{"compound": "Sr3Ir4Ga4", "space_group": "Immm", "method": "ML-DFT (r2SCAN)", "interband ε2 (5 eV)": 4.29}
{"compound": "Mg2GaCu4Si", "space_group": "Im-3", "method": "ML-DFT (r2SCAN)", "interband ε2 (5 eV)": 5.71}
{"compound": "SmBeAl2", "space_group": "P-4m2", "method": "ML-DFT (r2SCAN)", "interband ε2 (5 eV)": 8.6}
{"compound": "Ba2Pd4IrLu3", "space_group": "P-4m2", "method": "ML-r²SCAN+rVV10", "interband ε2 (5 eV)": 6.35}
{"compound": "Sc2NbSi", "space_group": "R-3m", "method": "ML-DFT (r2SCAN)", "interband ε2 (5 eV)": 8.11}
{"compound": "SrCoPtSi2", "space_group": "P4/nmm", "method": "ML-DFT (r2SCAN)", "interband ε2 (5 eV)": 6.44}
{"compound": "Sc2Al4AgRu2", "space_group": "P-1", "method": "ML-DFT (r2SCAN)", "interband ε2 (5 eV)": 8.6}
{"compound": "CaLaNi2Zn4", "space_group": "R3m", "method": "ML-DFT (r2SCAN)", "interband ε2 (5 eV)": 4.96}
{"compound": "Ca2CoCdC", "space_group": "P4/mmm", "method": "ML-DFT (r2SCAN)", "interband ε2 (5 eV)": 3.82}
{"compound": "V3Al4", "space_group": "R-3", "method": "ML-DFT (r2SCAN)", "interband ε2 (5 eV)": 12.1}
{"compound": "Zr6Co3CuGePd9", "space_group": "P4/mmm", "method": "ML-DFT (r2SCAN)", "interband ε2 (5 eV)": 10.6}
{"compound": "Fe2TaMg", "space_group": "P4/mmm", "method": "ML-DFT (r2SCAN)", "interband ε2 (5 eV)": 10.1}
{"compound": "YMn3Cu", "space_group": "Pmmn", "method": "ML-DFT (r2SCAN)", "interband ε2 (5 eV)": 6.78}
{"compound": "Zr3ZnCu", "space_group": "Imma", "method": "ML-DFT (r2SCAN)", "interband ε2 (5 eV)": 7.58}
{"compound": "AgCrB4", "space_group": "I-4m2", "method": "ML-DFT (r2SCAN)", "interband ε2 (5 eV)": 8.8}
{"compound": "V2GaGe", "space_group": "P21/m", "method": "ML-DFT (r2SCAN)", "interband ε2 (5 eV)": 13.9}